Surrogate-model predictions

Formula & Method & Remark & Work of separation W$_{sep}$ [J m⁻²] \\
\hline
CuAl(11$\bar{2}$) (C2/m) on LuNiSb(110) (F$\bar{4}$3m) & ML-predicted r2SCAN+rVV10 & this method failed a lab check: work of separation & 2.45 \\
LaPt$_2$(110) (Fd$\bar{3}$m) on CdZnTe$_2$(100) (P$\bar{4}$m2) [zincblende (110)] & ML-predicted r2SCAN+rVV10 & this method failed a lab check: work of separation & 1.22 \\
ZrTe(11$\bar{2}$0) (P$\bar{6}$m2) on GaP(111)B (F$\bar{4}$3m) & ML-predicted r2SCAN+rVV10 & this method failed a lab check: work of separation & 1.8 \\
Pm-3m Fe4N(100) on P42/nmc HfO2(100) & ML-predicted r2SCAN+rVV10 & this method failed a lab check: work of separation & 2.21 \\
Ti$_2$C(100) (Fd$\bar{3}$m) on YbIn(100) (Pm$\bar{3}$m) & ML-predicted r2SCAN+rVV10 & - & 2.41 \\
RbTmO$_2$(0001) (R$\bar{3}$m) on SmSI(0001) (R$\bar{3}$m) & ML-predicted r2SCAN+rVV10 & - & 0.28 \\
AgCl(100) (Fm$\bar{3}$m) on LaCuOSe(101) (P4/nmm) & ML-predicted r2SCAN+rVV10 & - & 0.91 \\
YB$_{12}$(111) (Fm$\bar{3}$m) on Ti$_2$AlN(0001) (P6$_3$/mmc) & ML-predicted r2SCAN+rVV10 & - & 8.59 \\
NbO(100) (Pm$\bar{3}$m) on LaYO$_3$(100) (Pnma) & ML-predicted r2SCAN+rVV10 & this method failed a lab check: work of separation & 1.72 \\
Fd-3m Si(100) on Fd-3m Ge(110) & ML-predicted r2SCAN+rVV10 & - & 2.28 \\
Ti$_6$Ge$_5$(010) (Ibam) on GaN(10$\bar{1}$0) (P6$_3$mc) & ML-predicted r2SCAN+rVV10 & this method failed a lab check: work of separation & 2.01 \\
Hf(0001)/LaInO$_3$(010) & ML-predicted r2SCAN+rVV10 & this method failed a lab check: a work of adhesion's change between two substrates & 4.41 \\
R-3m RbSmSe2(10-14) on R-3m RbLaO2(0001) & ML-predicted r2SCAN+rVV10 & - & 0.25 \\
Pmmn Cu3Al(001) on Cmc21 Bi2SiO5(110) & ML-predicted r2SCAN+rVV10 & this method failed a lab check: work of separation & 2.04 \\
Ce(001)/Mo$_2$C(110) & ML-predicted r2SCAN+rVV10 & this method has passed no lab check, and failed one on pairs that react & 3.95 \\
Zr$_5$Te$_6$(11$\bar{2}$0) (P$\bar{3}$m1) on KDyS$_2$(0001) (R$\bar{3}$m) & ML-predicted r2SCAN+rVV10 & this method failed a lab check: work of separation & 0.34 \\
K(110) (Im$\bar{3}$m) on DyH$_2$(111) (Fm$\bar{3}$m) & ML-predicted r2SCAN+rVV10 & - & 0.49 \\
Cu$_3$Au(111) (Pm$\bar{3}$m) on MgH$_2$(101) (P4$_2$/mnm) & ML-predicted r2SCAN+rVV10 & this method failed a lab check: work of separation & 1.6 \\
MoB(001) (I4$_1$/amd) on PdSb$_2$(100) (Pa$\bar{3}$) & ML-predicted r2SCAN+rVV10 & - & 1.73 \\
CoGa$_3$(001) (P4$_2$/mnm) on YInO$_3$(10$\bar{1}$0) (P6$_3$cm) & ML-predicted r2SCAN+rVV10 & this method failed a lab check: work of separation & 1.9 \\
PbTiO$_3$(100) (P4mm) on AlInAs$_2$(100) (P$\bar{4}$m2) [zincblende (110)] & ML-predicted r2SCAN+rVV10 & - & 1 \\
Sr(10$\bar{1}$0) (P6$_3$/mmc) on RbAgO(110) (I4/mmm) & ML-predicted r2SCAN+rVV10 & this method failed a lab check: work of separation & 0.75 \\
Co(0001) on PbF2(111) (fluorite structure) & ML-predicted r2SCAN+rVV10 & this method failed a lab check: a work of adhesion's change between two substrates & 0.79 \\
FePd(101) (P4/mmm) on NiMnSb(100) (F$\bar{4}$3m) & ML-predicted r2SCAN+rVV10 & - & 3.09 \\
Zr$_2$Ni(211) (I4/mcm) on RbNdSe$_2$(10$\bar{1}$4) (R$\bar{3}$m) & ML-predicted r2SCAN+rVV10 & this method failed a lab check: work of separation & 1.48 \\
PdCoO₂(011̄5) [R3̄m] grown on Tl₂PtCl₆(100) [Fm3̄m] & ML-predicted r2SCAN+rVV10 & this method failed a lab check: work of separation & 1.06 \\
YGe(111) (Cmcm) on CrB$_4$(001) (Pnnm) & ML-predicted r2SCAN+rVV10 & - & 2.75 \\
HoHg(100) (Pm$\bar{3}$m) on Ta$_2$N(10$\bar{1}$0) (P$\bar{3}$1m) & ML-predicted r2SCAN+rVV10 & - & 3.89 \\
P63/mmc La(0001) on P63/mmc Ti2GaC(0001) & ML-predicted r2SCAN+rVV10 & - & 2.8 \\
TbAs(100) (Fm$\bar{3}$m) on Ba$_3$P$_2$O$_8$(0001) (R$\bar{3}$m) & ML-predicted r2SCAN+rVV10 & this method failed a lab check: work of separation & 0.4 \\
CuGaS$_2$(101) (I$\bar{4}$2d) on PbTe(110) (Fm$\bar{3}$m) & ML-predicted r2SCAN+rVV10 & - & 0.65 \\
R-3c TeO3(01-12) on Cmc21 Zn2PN3(100) & ML-predicted r2SCAN+rVV10 & - & 2.22 \\